Estimated by a model fitted to DFT

P4/mmm TiAl(101) on Pnma SrCO3(100) by ML-estimated r2SCAN+rVV10 (remark: this method failed a lab check: work of separation) => work of separation 1.1 J/m²
Fm-3m YH2(111) on P42/mnm MoO2(101) by ML-estimated r2SCAN+rVV10 => work of separation 2.4 J/m²
P-3m1 SiTe2(0001) on R-3m AgInO2(01-12) by ML-estimated r2SCAN+rVV10 (remark: this method failed a lab check: work of separation) => work of separation 0.5 J/m²
Co (10-11) [P63/mmc] with a W5Si3 (101) [I4/mcm] overlayer by ML-estimated r2SCAN+rVV10 => work of separation 4.7 J/m²
NaTmS2 (10-14) [R-3m] with an InTe (111) [Fm-3m] overlayer by ML-estimated r2SCAN+rVV10 (remark: this method failed a lab check: work of separation) => work of separation 0.6 J/m²
LaSeF (10-12) [P63/mmc] with a MnAl (001) [P4/mmm] overlayer by ML-estimated r2SCAN+rVV10 (remark: this method failed a lab check: work of separation) => work of separation 1.3 J/m²
Ag(001) on Ta2O5(111) (B-type pentoxide structure) by ML-estimated r2SCAN+rVV10 (remark: this method failed a lab check: a work of adhesion's change between two substrates) => work of separation 0.6 J/m²
P63/mmc Nb4AlC3(0001) on P63/mmc MoTe2(0001) by ML-estimated r2SCAN+rVV10 (remark: this method failed a lab check: work of separation) => work of separation 1.7 J/m²
MoO2 (100) [P42/mnm] with a CuAu3 (110) [Pm-3m] overlayer by ML-estimated r2SCAN+rVV10 => work of separation 1.1 J/m²
Ag2SiS3 (10-1) [P21/c] with a MoS2 (0001) [P63/mmc] overlayer by ML-estimated r2SCAN+rVV10 => work of separation 0.2 J/m²
TiSb2 (112) [I4/mcm] with a Dy (0001) [P63/mmc] overlayer by ML-estimated r2SCAN+rVV10 => work of separation 2.6 J/m²
TiIr3 (100) [Pm-3m] with a LuMg (111) [Pm-3m] overlayer by ML-estimated r2SCAN+rVV10 => work of separation 4.6 J/m²
LaS (100) [Fm-3m] with a MgCu2 (110) [Fd-3m] overlayer by ML-estimated r2SCAN+rVV10 => work of separation 1.7 J/m²
W (100) [Im-3m] with a Na (110) [Im-3m] overlayer by ML-estimated r2SCAN+rVV10 => work of separation 1.3 J/m²
R-3m KSmS2(10-14) on P-3m1 SrMg2As2(10-11) by ML-estimated r2SCAN+rVV10 => work of separation 0.6 J/m²
CdSnAs2 (100) [I-42d] with a Rh2S3 (100) [Pbcn] overlayer by ML-estimated r2SCAN+rVV10 => work of separation 0.9 J/m²
CuAl (11-2) [C2/m] with a Mo2N (001) [I41/amd] overlayer by ML-estimated r2SCAN+rVV10 => work of separation 2.8 J/m²
Fm-3m ScS(100) on Pnma BaI2(100) by ML-estimated r2SCAN+rVV10 (remark: this method failed a lab check: work of separation) => work of separation 0.4 J/m²
Pnma YF3(101) on I4/mcm AgAuF4(112) by ML-estimated r2SCAN+rVV10 => work of separation 0.7 J/m²
As2Te3 (001) [C2/m] with a MoSi2 (001) [I4/mmm] overlayer by ML-estimated r2SCAN+rVV10 (remark: this method failed a lab check: work of separation) => work of separation 1.2 J/m²
Li2PdO2 (001) [Immm] with a V6Si5 (110) [Ibam] overlayer by ML-estimated r2SCAN+rVV10 (remark: this method failed a lab check: work of separation) => work of separation 1.2 J/m²
I4/mmm Gd2BiO2(101) on Pnma NaMgF3(010) by ML-estimated r2SCAN+rVV10 (remark: this method failed a lab check: work of separation) => work of separation 1 J/m²
TaAs (103) [I41md] with a LuIr2 (100) [Fd-3m] overlayer by ML-estimated r2SCAN+rVV10 => work of separation 3 J/m²
P4/mmm FeNi(101) on Fm-3m BaF2(110) by ML-estimated r2SCAN+rVV10 (remark: this method failed a lab check: work of separation) => work of separation 0.7 J/m²